# Neural-network predictions

Crystal  Symmetry  Case  Functional  Surface formation energy [J m-2]
FeIn$_{2}$TeSe$_{3}$  #1  (001)-oriented surface  ML-r2SCAN+rVV10  0.52
lead scandium tantalum oxide (Pb$_{2}$ScTaO$_{6}$)  #225  (100)-oriented surface  ML-r2SCAN  0.91
Bi4Ru5Mg  R-3m  (0001) surface  ML-r2SCAN  0.76
V$_{4}$CrAl  #12  (131)-oriented surface  ML-r2SCAN  2.36